Compound  Symmetry  System  Theory  Remark  Result
Gd2C  R-3m  -  ML-r²SCAN+rVV10  -  bulk modulus B 59 GPa
amorphous Sn72Al22Zn6 oxide  -  -  ML-r2SCAN  a learned potential made the glass  static dielectric constant ε0 14
Co0.71P0.14Ti0.09B0.06 metallic glass  -  -  ML-r2SCAN  a learned potential made the glass  E_form -0.2 eV per atom
β-Al0.5Ga1.5O3/β-AlIn0.5Ga0.5O3 on β-Ga2O3(010)  -  -  an ML model of a dielectric-dependent hybrid+SOC  this method failed a lab check  valence band offset Ev(β-Al0.5Ga1.5O3) − Ev(β-AlIn0.5Ga0.5O3) 0.1 eV
Y2(CN2)3  R-3c  temperature: 300  ML-r2SCAN  -  isotope-pure κph at T = 300 K, averaged over directions (BTE, r2SCAN) 2.7 W/(m·K)
Ac4SiS8  F-43m  -  ML-r2SCAN  -  high-frequency dielectric constant ε∞ (r2SCAN) 5.2
Sc8CoTi3  P63mc  -  ML-r2SCAN  -  formation energy 0.0 eV per atom
OsTa2O7F  Cmmm  at T = 300 K  ML-r2SCAN  -  lattice thermal conductivity without isotope scattering 17 W/(m·K)